Calculated results with some random noise added

The nearest-neighbour configuration of F occupying one O site and Mg on the Hf sublattice in HfO2 in Pca21 was studied in approximate HSE06 (remark: the host may rearrange around F_O–Mg_Hf(+2); a lower state of F_O–Mg_Hf(+2) may be missing; the host may rearrange around Mg_Hf(+1)), where its binding energy (positive if they attract) (F_O(+1) + Mg_Hf(+1) → F_O–Mg_Hf(+2)) equals 0.91 eV. The N_C-O_C pair in 3C-SiC was studied in approximate HSE06, where its binding energy (positive if they attract) (between neutral defects) equals -0.29 eV. Cd on Ga's site next to interstitial F in wurtzite GaN in P63mc was studied in approximate HSE06 (remark: Cd_Ga–F_i can rearrange into a lower defect; F_i can rearrange into a lower defect), where its charge-neutral pair binding energy equals 1.27 eV. Within approximate HSE06, one Sb atom in place of a host Si atom immediately neighbouring the Ge-on-Si substitution in diamond cubic Si is found to have a binding energy when E_F lies at the conduction band's bottom of 0.18 eV. Ga on Al's site next to Sc on Al's site in wurtzite AlN was studied in approximate HSE06, where its neutral-state association energy equals 0.19 eV. Within approximate HSE06, Al substituting for Ga next to one Hf atom in place of a host Ga atom in β-Ga2O3 is found to have a binding energy (positive if they attract) (Fermi level at mid-gap) of -0.38 eV.